Rough figures, taken from calculations and perturbed at random

m-HfO2, substitutional S on the O site with F at an interstitial site as its nearest neighbour / approximate HSE06 (remark: S_O–F_i can rearrange into a lower defect) / transition level for +2/+1 relative to the VBM 1.79 eV
corundum (Al2O3), gallium on the aluminum site beside a C_O substitution / approximate HSE06 / ε(+3/+2) referenced to the valence band edge 2.19 eV
zinc-blende InP, vacancy on the P site beside substitutional Si on the In sublattice / approximate HSE06 / location of ε(+3/+2) above the valence band edge -0.42 eV
zinc-blende CdTe (space group F-43m), 1NN complex of a vacancy left by a missing Cd atom with an empty Cd lattice site / approximate HSE06 (remark: v_Cd–v_Cd(0) can rearrange into a lower defect; the host may rearrange around v_Cd–v_Cd(0); v_Cd–v_Cd can rearrange into a lower defect) / thermodynamic 0/-2 level above the valence band 0.81 eV